Wherever a method is named below, the value is a machine-learned estimate of what it would give, not a calculation or measurement. Some random noise has been added.

For a defect pair in germanium with the H-on-Ge substitution next to C at an interstitial site, ML-estimated HSE06 gives the binding energy (energy released when two neutral defects form a neutral pair) as about 3.10 eV.
Evaluating the incremental interstitial binding energy for a monovacancy with one B substituted in its first shell in Si after capturing a single Zr interstitial (remark: all defects neutral) with ML-estimated HSE06 gives 4.1 eV.
The ML-estimated HSE06 number for the binding energy (drop in energy from two distant neutral defects to one neutral pair) of Ge at a site normally held by Si directly beside the W interstitial in silicon is about 0.1 eV.
As for a single Zr interstitial and the Li interstitial on neighbouring sites in germanium, the pair binding energy (energy of the isolated neutral defects minus that of the neutral pair) with ML-estimated HSE06 comes out at 0.56 eV.
When a dopant-vacancy complex of composition B2Se2V in silicon is treated with ML-estimated HSE06, the overall cluster binding energy (all species neutral, positive when more stable than the fully separated parts) is 7.0 eV.
The short answer is that the ML-estimated HSE06 binding energy for substitutional vanadium on the Ge site next to H substituting for Ge in germanium (remark: all defects neutral) is 2.1 eV.
Within ML-estimated HSE06, the complex binding energy (sum of the two neutral formation energies minus that of the neutral pair) for germanium with substitutional Nb on the Ge site sitting right next to the Ga_Ge substitutional defect comes to 0.25 eV.
According to ML-estimated HSE06, the cluster binding energy (isolated neutral vacancy and dopants minus the neutral cluster) for the Sb2P2V complex in silicon equals 6.8 eV.
Entry for N at an interstitial site added to the vacancy-centred Be3V cluster in Ge: ML-estimated HSE06 capture energy (drop in energy on adding one neutral interstitial to the neutral cluster) = 4.6 eV.
